Estimated by a model fitted to DFT

At the ML-r²SCAN+rVV10 level, rhombohedral Bi (01-12) on cubic GaP (110) (remark: this method failed a lab check: work of separation) shows an interface separation energy of 0.71 J m-2.

According to ML-r²SCAN+rVV10, hexagonal NbB2 (10-11) on tetragonal Cs2HgO2 (101) (remark: this method failed a lab check: work of separation) has an interface separation energy of 0.42 J m-2.

According to ML-r²SCAN+rVV10, Fd-3m LaRh2(111) on P63mc BeO(0001)A (remark: this method failed a lab check: work of separation) has an interface separation energy of 2.09 J m-2.

According to ML-r²SCAN+rVV10, tetragonal Sn (101) on tetragonal NbRu (101) has an interface separation energy of 2.86 J m-2.

According to ML-r²SCAN+rVV10, the Ti-terminated CaTiO3 (010) (orthorhombic perovskite type)/Ag (001) interface (remark: this method failed a lab check: a work of adhesion's change between two substrates) has a work of interfacial separation per unit area of 0.86 J m-2.

At the ML-r²SCAN+rVV10 level, Imma Zn2SnO4(001) [spinel (100)] on F-43m InAs(100) shows an interface separation energy of 1.48 J m-2.

At the ML-r²SCAN+rVV10 level, the ZrO2 (001) (tetragonal zirconia structure)/Cu (111) interface (remark: this method failed a lab check: a work of adhesion's change between two substrates) shows a work of interfacial separation per unit area of 0.86 J m-2.

At the ML-r²SCAN+rVV10 level, cubic MgPd (100) on tetragonal InGaSb2 (100) [zincblende (110)] (remark: this method failed a lab check: work of separation) shows an interface separation energy of 2.16 J m-2.

According to ML-r²SCAN+rVV10, tetragonal GeO2 (100) on orthorhombic OsAs2 (101) has an interface separation energy of 1.09 J m-2.

At the ML-r²SCAN+rVV10 level, R-3m KLaTe2(10-14) on P213 OsSi(100) shows an interface separation energy of 1.82 J m-2.

According to ML-r²SCAN+rVV10, hexagonal MoP (10-11) on orthorhombic Ni2Si (001) has an interface separation energy of 3.66 J m-2.

According to ML-r²SCAN+rVV10, Cmc21 Sr2Nb2O7(010) on R-3m NaHF2(01-12) has an interface separation energy of 0.55 J m-2.

At the ML-r²SCAN+rVV10 level, hexagonal Mg (0001) on orthorhombic InS (010) (remark: this method failed a lab check: work of separation) shows an interface separation energy of 1.24 J m-2.

According to ML-r²SCAN+rVV10, cubic Yb (111) on monoclinic TaAs2 (20-1) has an interface separation energy of 2.33 J m-2.

According to ML-r²SCAN+rVV10, fcc Cu (100) on tetragonal Mo2N (001) has an interface separation energy of 2.99 J m-2.

According to ML-r²SCAN+rVV10, cubic GeTe (100) on rhombohedral Ca2AsI (10-14) has an interface separation energy of 0.56 J m-2.